At the ML-DD-r2SCANH with spin-orbit coupling level, MgHgGe2P4 (space group I-4) shows a smallest vertical gap relative to the band gap E_g, both from DD-r2SCANH of 0.000 eV.

At the ML-DD-r2SCANH with spin-orbit coupling level, Ca7HfSi3Ge3O21 (space group P-1) shows a smallest vertical gap relative to the band gap E_g, both from DD-r2SCANH of 0.013 eV.

At the ML-DD-r2SCANH with spin-orbit coupling level, In4Te2OS3 (space group Pmc21) shows a smallest vertical gap relative to the band gap E_g, both from DD-r2SCANH of 0.010 eV.

According to ML-DD-r2SCANH with spin-orbit coupling, AcInGa2P4 (space group F-43m) has a smallest vertical gap relative to the band gap E_g, both from DD-r2SCANH of 0.015 eV.

At the ML-DD-r2SCANH with spin-orbit coupling level, Cs3PdH5 (cesium palladium hydride) (space group P4/mbm) shows a smallest vertical gap relative to the band gap E_g, both from DD-r2SCANH of 0.009 eV.

According to ML-DD-r2SCANH with spin-orbit coupling, Na2ZnGeO4 (space group Pc) has a smallest vertical gap relative to the band gap E_g, both from DD-r2SCANH of 0.037 eV.

At the ML-DD-r2SCANH with spin-orbit coupling level, ScGaO3 (space group Pnma) shows a smallest vertical gap relative to the band gap E_g, both from DD-r2SCANH of 0.053 eV.

At the ML-DD-r2SCANH with spin-orbit coupling level, Y2O2(SeO4) (space group C2/c) shows a smallest vertical gap relative to the band gap E_g, both from DD-r2SCANH of 0.024 eV.

At the ML-DD-r2SCANH with spin-orbit coupling level, Cu2Hg3Al2S2Cl6 (space group P-1) shows a smallest vertical gap relative to the band gap E_g, both from DD-r2SCANH of 0.041 eV.

At the ML-DD-r2SCANH with spin-orbit coupling level, NaPS2 (space group Cc) shows a smallest vertical gap relative to the band gap E_g, both from DD-r2SCANH of 0.035 eV.

At the ML-DD-r2SCANH level, Cs2TiSi3B4O15 (space group R-3) shows a smallest vertical gap relative to the band gap E_g, both from DD-r2SCANH of 0.024 eV.

At the ML-DD-r2SCANH level, Na12Dy6Mg2Se10S13 (space group P2) (remark: 4f levels left out) shows a smallest vertical gap relative to the band gap E_g, both from DD-r2SCANH of 0.121 eV.

At the ML-DD-r2SCANH with spin-orbit coupling level, MgTiZnO4 (magnesium titanium zinc oxide) (space group P2/c) shows a smallest vertical gap relative to the band gap E_g, both from DD-r2SCANH of 0.034 eV.

According to ML-DD-r2SCANH with spin-orbit coupling, K2CdGeSe4 (space group I-42m) has a smallest vertical gap relative to the band gap E_g, both from DD-r2SCANH of 0.111 eV.

At the ML-DD-r2SCANH with spin-orbit coupling level, In2Sc3O7 (indium scandium oxide) (space group P21/m) shows a smallest vertical gap relative to the band gap E_g, both from DD-r2SCANH of 0.147 eV.

According to ML-DD-r2SCANH with spin-orbit coupling, Mg2HgS3 (magnesium mercury sulfide) (space group Cmc21) has a smallest vertical gap relative to the band gap E_g, both from DD-r2SCANH of 0.000 eV.

At the ML-DD-r2SCANH with spin-orbit coupling level, Al2Ga4Se9 (aluminum gallium selenide) (space group Cc) shows a smallest vertical gap relative to the band gap E_g, both from DD-r2SCANH of 0.003 eV.

At the ML-DD-r2SCANH with spin-orbit coupling level, ZnIn2Se2S2 (space group R-3m) shows a smallest vertical gap relative to the band gap E_g, both from DD-r2SCANH of 0.002 eV.

According to ML-DD-r2SCANH, Cu2MgSiTe3Se (space group Cm) has a smallest vertical gap relative to the band gap E_g, both from DD-r2SCANH of 0.017 eV.

According to ML-DD-r2SCANH with spin-orbit coupling, TlSmW2O8 (thallium samarium tungsten oxide) (space group C2/m) (remark: 4f levels left out) has a smallest vertical gap relative to the band gap E_g, both from DD-r2SCANH of 0.093 eV.

According to ML-DD-r2SCANH with spin-orbit coupling, RaPbSi3O9 (space group P-6c2) has a smallest vertical gap relative to the band gap E_g, both from DD-r2SCANH of 0.308 eV.

At the ML-DD-r2SCANH level, Li2Si2Te2AsN (space group P212121) shows a smallest vertical gap relative to the band gap E_g, both from DD-r2SCANH of 0.020 eV.

According to ML-DD-r2SCANH with spin-orbit coupling, Lu2TiO5 (lutetium titanium oxide) (space group Pnma) has a smallest vertical gap relative to the band gap E_g, both from DD-r2SCANH of 0.026 eV.

According to ML-DD-r2SCANH with spin-orbit coupling, LaAgNb2O7 (space group I-4m2) has a smallest vertical gap relative to the band gap E_g, both from DD-r2SCANH of 0.213 eV.